Neural-network predictions:

ML-HSE run on PbMg2F8 (C2/m) finished: estimated band gap = 4.91 eV
ML-HSE run on NpAc3O7 (P-1) finished: estimated band gap = 2.99 eV
ML-HSE06+D3 run on CsClBr2 (P63/mmc) finished: estimated band gap = 3.36 eV
ML-HSE run on Ba4Mg4TePb2N4O7 (R-3m) finished: estimated band gap = 1.56 eV
ML-HSE run on SnAcMgSc (Pmmm) finished: estimated band gap = 0.00 eV
ML-DD-r²SCANH with spin-orbit coupling run on NaLa2SbO5 (P21/c) finished: estimated band gap = 4.52 eV
ML-HSE06+D3 run on Cd7BeTe8 (P-1) finished: estimated band gap = 1.79 eV
ML-HSE run on K3Sb2N6 (R-3) finished: estimated band gap = 0.69 eV
ML-HSE06+D3 run on Ti3Na9Ge6S3N13 (P-3m1) finished: estimated band gap = 1.57 eV
ML-HSEsol run on Sr2Bi2Te5 (P-3m1) finished: estimated band gap = 1.06 eV
ML-HSE run on PdCuCs2I5 (P4/mmm) finished: estimated band gap = 0.65 eV
ML-HSE run on Bi2Mg2Gd (P-3m1) finished: estimated band gap = 0.00 eV
ML-HSE run on Cs4Np9U2Cd3O36 (C2/c) finished: estimated band gap = 2.63 eV
ML-HSE run on Sc2Ra2Ba4O9 (Fmmm) finished: estimated band gap = 3.62 eV
ML-HSE run on ThTeSe (Pmma) finished: estimated band gap = 0.08 eV
ML-HSE run on MgZnIrO6 (P-31c) finished: estimated band gap = 0.24 eV
ML-HSE run on CdCs2BrCl3 (Immm) finished: estimated band gap = 4.17 eV
ML-HSE run on MnPrGeO5 (P-1) (remark: 4f levels left out) finished: estimated band gap = 2.91 eV
ML-HSE run on C15Li8Br2P2 (I4mm) finished: estimated band gap = 0.43 eV
ML-HSE run on V2Y2Sr3O11 (P21/c) finished: estimated band gap = 3.85 eV
ML-HSE run on Cd2CaO4 (Pbcm) finished: estimated band gap = 2.15 eV
ML-G0W0 with spin-orbit coupling run on Cd6BeTe7 (R3) finished: estimated band gap = 1.83 eV
ML-HSE run on Rh3Ag13Sc15YSr (Immm) finished: estimated band gap = 0.00 eV
ML-HSE run on TiAg2CaS4 (I-42m) finished: estimated band gap = 2.15 eV
ML-HSE run on NpMgKTe3 (Cmcm) finished: estimated band gap = 1.75 eV
ML-HSE run on Sn4Ni8Zr3CaAs4 (I4mm) finished: estimated band gap = 0.00 eV
ML-HSE run on C11F13As3O3 (P21) finished: estimated band gap = 4.27 eV
ML-HSE run on Bi2Ag3RbFr2 (R-3m) finished: estimated band gap = 1.53 eV
ML-HSE run on KEuSe2O8 (P-1) finished: estimated band gap = 3.27 eV
ML-HSE run on TiAg2MgS4 (I-42m) finished: estimated band gap = 2.13 eV
ML-HSE run on CdGa2S4 (cadmium thiogallate) (I-4) finished: estimated band gap = 3.32 eV
ML-HSE run on Rb2K2O5N2 (Immm) finished: estimated band gap = 1.09 eV